Surrogate-model predictions

Diffusion of interstitial arsenic in YF3 (space group Pnma) (orthorhombic, +1 charge state) was studied in ML-estimated HSE06, where its migration barrier equals 0.96 eV.
Within ML-r2SCAN, diffusion of interstitial palladium in Al2O3 (space group C2/m) (θ-phase, +1 charge state) is found to have a migration barrier of 0.36 eV.
Within ML-predicted r2SCAN, migration of the Bi_Ni–Vac_Ni pair in NiSi (space group Pnma) (orthorhombic) is found to have a migration barrier of 2.58 eV.
Within ML-predicted r2SCAN, diffusion of interstitial ruthenium in ZnO (neutral) is found to have a migration barrier of 1.26 eV.
Within surrogate r2SCAN, diffusion of interstitial molybdenum in CaF2 (space group Fm-3m) (fluorite-type, +3 charge state) is found to have a migration barrier of 2.73 eV.
Diffusion of interstitial fluorine in TiSi2 (space group Fddd) (C54) was studied in surrogate r2SCAN, where its migration barrier equals 0.9 eV.
Within ML-estimated r2SCAN, diffusion of interstitial nitrogen in HfO2 (space group Pca2_1) (polar orthorhombic, -3 charge state) is found to have a migration barrier of 1.29 eV.
Within estimated HSE06, diffusion of interstitial chlorine in TiO2 (space group I4_1/amd) (anatase, +3 charge state) is found to have a migration barrier of 1.72 eV.
Migration of the I_Te–Vac_Te pair in ZnTe (+3 charge state) was studied in estimated HSE06, where its migration barrier equals 1.52 eV.
Diffusion of interstitial phosphorus in GeO2 (space group P3_121) (α-quartz, +1 charge state) was studied in surrogate r2SCAN, where its migration barrier equals 1.35 eV.
Within estimated HSE06, W migration by the interstitial mechanism in Ga2O3 (space group C2/m) (β-phase, charge +4) is found to have a migration barrier of 1.37 eV.
Within estimated HSE06, Co migration by the vacancy mechanism in SiC (space group F-43m) (3C, on Si's site, paired with a vacancy of Si, charge 0) is found to have a migration barrier of 4.31 eV.
Migration of the F_Te–Vac_Te pair in CdTe (-1 charge state) was studied in ML-predicted HSE06, where its migration barrier equals 1.78 eV.
Hf migration by the vacancy mechanism in Si (space group Fd-3m) (diamond-cubic, on Si's site, paired with a vacancy of Si, charge -2) was studied in ML-HSE06, where its migration barrier equals 2.16 eV.
Diffusion of interstitial titanium in BeO (space group P6_3mc) (wurtzite, +4 charge state) was studied in estimated r2SCAN, where its migration barrier equals 2.29 eV.
Diffusion of interstitial fluorine in Rh was studied in surrogate r2SCAN, where its migration barrier equals 1.03 eV.
Zr migration by the interstitial mechanism in LiTaO3 (space group R3c) (rhombohedral, charge +2) was studied in ML-predicted HSE06, where its migration barrier equals 2.27 eV.
Diffusion of interstitial boron in GaSb (-1 charge state) was studied in surrogate r2SCAN, where its migration barrier equals 0.71 eV.
Nb migration by the vacancy mechanism in MgO (space group Fm-3m) (rock-salt, on Mg's site, paired with a vacancy of Mg, charge -1) was studied in surrogate r2SCAN, where its migration barrier equals 3.14 eV.
Diffusion of interstitial cobalt in InGaAs2 (space group P-4m2) (ordered zinc-blende, +3 charge state) was studied in surrogate r2SCAN, where its migration barrier equals 0.8 eV.
Ta migration by the interstitial mechanism in ZrO2 (space group P21/c) (monoclinic, charge +3) was studied in surrogate r2SCAN, where its migration barrier equals 2.46 eV.
Within ML-predicted r2SCAN, diffusion of interstitial chlorine in Y2O3 (space group Ia-3) (bixbyite, +3 charge state) is found to have a migration barrier of 2.1 eV.
Within ML-r2SCAN, diffusion of interstitial titanium in Cu2O (space group Pn-3m) (cuprite, +3 charge state) is found to have a migration barrier of 0.67 eV.
Within ML-estimated r2SCAN, Si migration by the interstitial mechanism in Ge (space group Fd-3m) (diamond-cubic, charge 0) is found to have a migration barrier of 0.63 eV.
Within ML-r2SCAN, migration of the Pt_Si–Vac_Si pair in NiSi2 (space group Fm-3m) (fluorite-type) is found to have a migration barrier of 1.92 eV.
Within estimated HSE06, diffusion of interstitial antimony in Sc2O3 (space group Ia-3) (bixbyite, +3 charge state) is found to have a migration barrier of 1.87 eV.
Diffusion of interstitial molybdenum in LaAlO3 (space group R-3c) (rhombohedral, +4 charge state) was studied in ML-HSE06, where its migration barrier equals 2.28 eV.
Br migration by the interstitial mechanism in La2O3 (space group P-3m1) (hexagonal, charge +1) was studied in estimated r2SCAN, where its migration barrier equals 1.14 eV.
Ta migration by the vacancy mechanism in YOF (space group R-3m) (rhombohedral, on Y's site, paired with a vacancy of Y, charge -1) was studied in ML-predicted HSE06, where its migration barrier equals 3.41 eV.
Within surrogate r2SCAN, migration of the Br_Se–Vac_Se pair in ZnSe (+3 charge state) is found to have a migration barrier of 1.39 eV.
Within ML-estimated r2SCAN, diffusion of interstitial tin in In2O3 (space group Ia-3) (bixbyite, neutral) is found to have a migration barrier of 1.24 eV.
As migration by the interstitial mechanism in GaP (space group F-43m) (zinc-blende, charge +1) was studied in ML-estimated HSE06, where its migration barrier equals 0.75 eV.